Machine-learning estimates, not calculations

crystal, theory, remark, work of separation [J/m²]
hexagonal LaCu2 (10-11) on C15 PrPt2 (100), surrogate r²SCAN+rVV10, -, 2.72
hexagonal Re (10-11) on cubic RbF (100), surrogate r²SCAN+rVV10, this method failed a lab check: work of separation, 0.53
cubic TiRu (111) on rhombohedral CrCl3 (0001), surrogate r²SCAN+rVV10, this method failed a lab check: work of separation, 0.76
Pm-3m HoTl(100) on P4/nmm SnO(001), surrogate r²SCAN+rVV10, this method failed a lab check: work of separation, 1.64
I41/amd Mo2N(001) on F-43m YNiSb(110), surrogate r²SCAN+rVV10, this method failed a lab check: work of separation, 2.41
antifluorite Na2Te (110) on rhombohedral RbYS2 (10-14), surrogate r²SCAN+rVV10, -, 0.34
tetragonal SnO (001) on orthorhombic Y3TaO7 (010), surrogate r²SCAN+rVV10, -, 0.56
3C-Ag (100) on orthorhombic CoB (001), surrogate r²SCAN+rVV10, -, 2.55
cubic Ir (100) on monoclinic Ni3Sn4 (001), surrogate r²SCAN+rVV10, -, 4.01
F-43m CuBr(111)A on P63mc CdS(0001)B, surrogate r²SCAN+rVV10, -, 1.26
CuPd (110) in contact with N-terminated TaN (11−21) (ε-TaN type), surrogate r²SCAN+rVV10, "this method has passed no lab check, and failed one on pairs that react", 2.8
cubic ZrN (100) on hexagonal Ta2GaC (0001), surrogate r²SCAN+rVV10, -, 2.84
orthorhombic NaAlF4 (010) on triclinic HfZrO4 (001) [baddeleyite (001)], surrogate r²SCAN+rVV10, -, 0.61
orthorhombic CaSnO3 (001) on cubic GaN (110), surrogate r²SCAN+rVV10, -, 2.09
hexagonal PdTe (10-11) on hexagonal CdS (10-10), surrogate r²SCAN+rVV10, this method failed a lab check: work of separation, 0.73
P63/m Ti3Se4(10-10) on P4/mcc NbTe4(100), surrogate r²SCAN+rVV10, -, 1.03
Fm-3m Pd(111) on P63/mcm Hf5Al3N(0001), surrogate r²SCAN+rVV10, -, 4.79
hexagonal MoC (10-10) on cubic Ta3Al2C (110), surrogate r²SCAN+rVV10, -, 4.41
cubic RuAl (110) on hexagonal Re (10-11), surrogate r²SCAN+rVV10, -, 5.21
F-43m VFeSb(110) on R3m BaTiO3(11-20), surrogate r²SCAN+rVV10, -, 1.98
orthorhombic CuSbS2 (001) on hexagonal ZnS (10-10) [4H polytype], surrogate r²SCAN+rVV10, -, 0.6
rock-salt NbN (100) on orthorhombic Ca3VN3 (100), surrogate r²SCAN+rVV10, this method failed a lab check: work of separation, 1.17
Fm-3m LaSe(100) on Fm-3m Ir(111), surrogate r²SCAN+rVV10, -, 2.81
β-Ta2N (10-10) on tetragonal ZnGa2S4 (100), surrogate r²SCAN+rVV10, this method failed a lab check: work of separation, 2.1
Sb (0001) in contact with monazite-type LaPO4 (001), surrogate r²SCAN+rVV10, this method failed a lab check: a work of adhesion's change between two substrates, 0.32
Al (111) in contact with rhombohedral perovskite-type LaAlO3 (10−14), surrogate r²SCAN+rVV10, this method failed a lab check: a work of adhesion's change between two substrates, 1.25
tetragonal TaAs (103) on cubic InSb (110), surrogate r²SCAN+rVV10, this method failed a lab check: work of separation, 0.76
hexagonal Ru (10-11) on L12-ordered CuAu3 (110), surrogate r²SCAN+rVV10, -, 3.49
FeB-type ZrGe (001) on body-centered cubic Ra (110), surrogate r²SCAN+rVV10, -, 1.32
P6/mmm TaB2(10-12) on R-3m RbLuSe2(0001), surrogate r²SCAN+rVV10, this method failed a lab check: work of separation, 0.48
hexagonal VP (10-10) on body-centered cubic Li (100), surrogate r²SCAN+rVV10, -, 1.98
body-centered cubic Na (100) on tetragonal Ti5Se4 (110), surrogate r²SCAN+rVV10, -, 0.59